These notes report only estimates from a machine-learned model of what the named methods would give, not calculations or measurements. Some random noise has been added.

For reference, the ML-r2SCAN+rVV10 relaxed work of separation (impurity left on the energetically preferred surface) for an overlayer of Ag(111) on W-terminated WC(0001) with 5.9e14 Si atoms per square centimetre at the buried interface (remark: this method has passed no lab check, and failed one on pairs that react) is 1.70 J/m^2.
For the Pt interstitial at the interface of TiRh3 (relaxed from COD 1537861) on Si(001) (remark: an idealized interface), the segregation energy (final minus initial energy as the dopant leaves the semiconductor interior for the best interface site) expected from ML-r²SCAN is about -2.19 eV.
The ML-HSE06 value of the defect binding energy (pair and separate parts all uncharged, positive means bound) for Li occupying one W site and a vacancy on the W sublattice on neighbouring sites in 1L-WS2 is 0.3 eV.
[ML-HSE06] The E_b (neutral pair from neutral constituents, energy released on pairing) for a vanadium interstitial adjacent to a Sc interstitial in cubic In2O3 is -0.64 eV.
The ML-r²SCAN result for the interface segregation energy (referenced to the dopant inside the semiconductor, negative if the best interface site attracts it) of the Se-on-Si substitution at the interface of Mo3Ge on Si(110) (remark: an idealized interface) is -1.8 eV.
Note that the ML-HSE06 interstitial trapping energy (energy before capture minus energy after, neutral charge states throughout) for the complex formed when one Ni atom in an interstitial position joins a vacancy whose nearest neighbours include three P in diamond-cubic Ge is 3.14 eV.
In the ML-r²SCAN description of a substitutional As atom at an interface site in the BaGe6/Si(110) stack (remark: an idealized interface), the segregation energy (minimum dopant energy over interface sites minus its energy within the semiconductor) is -1.7 eV.
The value we adopt for the ML-r²SCAN interfacial work of separation of Ni(111) on PtCoO2(01-12) with 2.9 atoms of S per square nanometre between them (remark: not checked against measurements) is about 1.26 J/m^2.
In this work, the relaxed interfacial work of separation for the interface between Sn(100) and LaOBr(001) containing H at a coverage of 2/3 ML (remark: this method failed a lab check: a work of adhesion's change between two substrates) at the ML-r2SCAN+rVV10 level is 0.46 J/m^2.
The ML-r²SCAN result for the relaxed interfacial work of separation of a film of Ru(0001) on MgO(110) with 2.4e14 Cl atoms per square centimetre at the interface (remark: not checked against measurements) is 0.1 J/m^2.
We consider a sulfur–carbon defect pair (S_i–C_i) in indium monophosphide, for which the ML-HSE06 binding energy (positive if they attract) (between neutral defects) is about 1.6 eV.
According to ML-r²SCAN, the interface segregation energy (referenced to the dopant inside the semiconductor, negative if the best interface site attracts it) for V5Si3 on SiGe(001) with interstitial Li at the interface (remark: an idealized interface) equals -1.2 eV.
According to ML-r²SCAN, the segregation energy per atom (most stable interface position minus a position inside the semiconductor) for a single Be atom replacing Si at the junction of Y3Ge5 and Si(111) (remark: an idealized interface) equals -1.3 eV.
In this work, the interfacial work of separation (both surfaces relaxed, impurity retained by the one that binds it more strongly) for an interface holding 0.64 ML of S between Pd(001) and RuO2(100) (remark: not checked against measurements) at the ML-r²SCAN level is 0.3 J/m^2.
The work of separation (relaxed separated slabs minus the joined interface, per unit area, with the impurity on its preferred side) obtained with ML-r²SCAN for Ir(111)/O-terminated PtCoO2(0001) with 8.3e14 atoms/cm² of H between film and substrate (remark: not checked against measurements) is about 0.37 J/m^2.
For a monovacancy with three Si and one Se substituted in its first shell in α-Ge, we find the ML-HSE06 vacancy-dopant cluster binding energy (amount by which the neutral cluster lies below all its isolated neutral parts) to be 1.7 eV.
